Pbca HfO2(010) on Fm-3m PbSe(100) / ML-r2SCAN+rVV10 with HSE06 band edges / valence band discontinuity ΔEv (positive if higher in HfO2) -3.5 eV
Li2PdO2(011)/Cu2ZnSiS4(110) heterojunction / ML-r2SCAN+rVV10 with HSE06 band edges / valence band discontinuity ΔEv (positive if higher in Li2PdO2) -0.5 eV
Mg3P2(110)/SnTe(100) heterojunction, lattice match 3 / ML-r2SCAN+rVV10 with HSE06 band edges / valence band discontinuity ΔEv (positive if higher in Mg3P2) -1.6 eV
OsAl2(101)/trigonal GeO2(10-10) heterojunction / ML-r2SCAN+rVV10 with HSE06 band edges / valence band discontinuity ΔEv (positive if higher in OsAl2) 4.4 eV
hexagonal CdSe(10-10)/BaMg2P2(10-11) heterojunction / ML-r2SCAN+rVV10 with HSE06 band edges / valence band discontinuity ΔEv (positive if higher in CdSe) -0.5 eV
HfSe3(10-1)/RbSmO2(0001) heterojunction / ML-r2SCAN+rVV10 with HSE06 band edges (remark: 4f levels left out) / valence band discontinuity ΔEv (positive if higher in HfSe3) 0.1 eV
Fd-3m ZnAl2O4(111) on Pnma Mg2SiO4(100) / ML-r2SCAN+rVV10 with HSE06 band edges / valence band discontinuity ΔEv (positive if higher in ZnAl2O4) 1.1 eV
Na2O(110)/AlP(110) heterojunction / ML-r2SCAN+rVV10 with HSE06 band edges / valence band discontinuity ΔEv (positive if higher in Na2O) -2.5 eV
Bi2O2Se(103)/Fe2O3(0001) heterojunction / ML-r2SCAN+rVV10 with HSE06 band edges / valence band discontinuity ΔEv (positive if higher in Bi2O2Se) 0.9 eV
BeO(10-10)/LiCl(100) heterojunction / ML-r2SCAN+rVV10 with HSE06 band edges / valence band discontinuity ΔEv (positive if higher in BeO) -0.7 eV
GeS(001)/hexagonal MoTe2(0001) heterojunction / ML-r2SCAN+rVV10 with HSE06 band edges / valence band discontinuity ΔEv (positive if higher in GeS) 0.1 eV
Pnnm FeP2(010) on I-42d CuGaSe2(110) / ML-r2SCAN+rVV10 with HSE06 band edges / valence band discontinuity ΔEv (positive if higher in FeP2) -0.6 eV
MgSiN2(100)/InGaAs2(001) [zincblende (100)] heterojunction, lattice match 2 / ML-r2SCAN+rVV10 with HSE06 band edges / valence band discontinuity ΔEv (positive if higher in MgSiN2) -1.8 eV
R-3 ZnSnF6(01-12) on I-43d Bi4Si3O12(100) / ML-r2SCAN+rVV10 with HSE06 band edges / valence band discontinuity ΔEv (positive if higher in ZnSnF6) -2.9 eV
SiC2N4(100)/ThCu2P2(0001) heterojunction / ML-r2SCAN+rVV10 with HSE06 band edges / valence band discontinuity ΔEv (positive if higher in SiC2N4) -2.1 eV
SiO2(001) [P41212]/ZrS3(001) heterojunction / ML-r2SCAN+rVV10 with HSE06 band edges / valence band discontinuity ΔEv (positive if higher in SiO2) -2.2 eV